Neural-network predictions (not simulated directly).

trigonal LiTlZnSe₂ [#156], Cl interstitial defect by an ML model of the study of a defect (r²SCAN+rVV10, against HSE06's band edges, with one trapped carrier's self-interaction removed) (remark: further charges may be stable) => defect's formation energy in mid-gap, under the growth that favours it 1.7 eV
Tb₀.₆Sr₀.₄O₁.₃/4H-SiC by ML-r²SCAN with hybrid band edges (remark: a learned potential made the glass; this method failed a lab check; 4f levels left out) => electron barrier -0.4 eV
monolayer phosphorene on NbN(100) by ML-r²SCAN+rVV10 with HSE06 band edges (remark: this method failed a lab check) => electron barrier 0.2 eV
trigonal Sc₂Pd₄Sn₃ [#164] by ML-r²SCAN => predicted band gap 0.0 eV
CaThAl9 [P63/mmc] by ML-r²SCAN => bulk modulus 74 GPa
H2Se4O9 [P1], (011) surface, from the bulk band edges by ML-HSE06 => ionization potential 7.8 eV
Tl2MgMnS4 [I-4m2], (101) surface by ML-r²SCAN => ionization potential 5.1 eV
monoclinic BeGaAlGeN₄ [#7] by ML-r²SCAN+rVV10 => bulk modulus 208 GPa